Values estimated by a neural network for known or invented materials.

We ran ML-r2SCAN on the (10-2) surface of Na2Au5Rb3Mg2Hg2O14 (P21) and found that its ionization energy is 4.53 eV.
We ran ML-DD-RSH-CAM on a F_O center in tetragonal La2Pd2O5 (P42/m) (remark: further charges may be stable) and found that its charge-state transition level (-/0) referenced to the VBM is 2.74 eV.
We ran ML-HSE06 on monoclinic P25O32 (C2) and found that its estimated bandgap is 0.95 eV.
We ran ML-r2SCAN on a (102) slab of triclinic C7H6Cl2O3S (P-1) and found that its ionization energy is 6.16 eV.
When VCoIr6 (P4/mmm) is calculated with ML-r2SCAN, the plasma energy ħω_p is 4.90 eV.
When cubic Mg3AlAs (Pm-3m) is calculated with ML-r2SCAN, the plasma energy ħω_p is 5.12 eV.
When K on Cd's site in CuCdGaS3 (Cm) (in the growth that favours it most) is calculated with ML-r²SCAN with HSE06 band edges (remark: further charges may be stable), the defect formation energy at mid-gap is 1.22 eV.
When interstitial O in RaGa2Ge2O8 (P21/c) is calculated with ML-HSE06 (remark: further charges may be stable), the charge-state transition level (-/0) referenced to the VBM is 3.08 eV.
We ran ML-r2SCAN on a neutral Au vacancy in Cs3Rb2Sn2Ge3Au15 (P1) (Au-rich) and found that its formation energy E_f is 0.35 eV.
When the Sr3As4 (110)/Ba2TiO4 (10-1) heterojunction is calculated with ML-r²SCAN+rVV10 with HSE06 band edges, the valence band offset (Sr3As4 relative to Ba2TiO4) is 3.17 eV.
We ran ML-r²SCAN with HSE06 band edges on Ta3B4 deposited on F-terminated diamond (110) (remark: this method failed a lab check) and found that its Schottky barrier Φn is 1.07 eV.
We ran ML-r2SCAN on cubic Ba5Al (F-43m) and found that its plasma energy ħω_p is 1.21 eV.